Task: estimate the ML-r2SCAN meta-GGA result for GeZn$_{11}$Zr$_{4}$ (space group Pmmm, orthorhombic).
Answer: shear modulus 66 GPa

Q: What does ML-r2SCAN meta-GGA give for MnZn$_{4}$ (space group Cmcm, orthorhombic)?
A: The shear modulus is 44.6 GPa.

Task: estimate the ML-r²SCAN+U result for Ca$_{8}$LiMn$_{2}$O$_{15}$ScV$_{3}$ (space group Cm, monoclinic).
Answer: shear modulus 81 GPa

Q: What does ML-r2SCAN meta-GGA give for Sr2PH (space group P2/c)?
A: The shear modulus is 25.3 GPa.

Task: estimate the ML-r2SCAN meta-GGA result for Pt₃SmSi (space group P4mm).
Answer: shear modulus 67 GPa

Q: What does ML-r2SCAN meta-GGA give for AgHg$_{2}$Zr$_{5}$ (space group I4/mmm, tetragonal)?
A: The shear modulus is 40.9 GPa.

Q: What does ML-r²SCAN+rVV10 give for AsCa$_{3}$I$_{3}$ (space group C222$_{1}$, orthorhombic)?
A: The shear modulus is 16.5 GPa.

Q: What does ML-r2SCAN meta-GGA give for Au$_{2}$Gd$_{3}$Zn (space group P4/mmm, tetragonal)?
A: The shear modulus is 31.4 GPa.

Task: estimate the ML-r²SCAN+rVV10 result for AgS$_{2}$Sc (space group C2/c, monoclinic).
Answer: shear modulus 24.9 GPa

Task: estimate the ML-r²SCAN+U result for Li2ZnTi4O4(PO4)4 (space group P1).
Answer: shear modulus 55 GPa

Q: What does ML-r2SCAN meta-GGA give for Pd$_{2}$Si$_{3}$Zr$_{2}$ (space group Cmcm, orthorhombic)?
A: The shear modulus is 82 GPa.

Task: estimate the ML-r2SCAN meta-GGA result for BaFe$_{4}$Ir$_{4}$ (space group I4/mmm, tetragonal).
Answer: shear modulus 50 GPa

Q: What does ML-r2SCAN meta-GGA give for Mn$_{2}$VY$_{6}$ (space group Immm, orthorhombic)?
A: The shear modulus is 26.3 GPa.

Q: What does ML-r2SCAN meta-GGA give for Bi$_{2}$CrMn (space group Pmmm, orthorhombic)?
A: The shear modulus is 20.2 GPa.

Task: estimate the ML-r2SCAN meta-GGA result for Ge$_{8}$La$_{18}$Pd$_{3}$Sc$_{2}$W (space group Immm, orthorhombic).
Answer: shear modulus 24.9 GPa

Task: estimate the ML-r2SCAN meta-GGA result for Sr10(PO4)6S (space group P-3).
Answer: shear modulus 39.4 GPa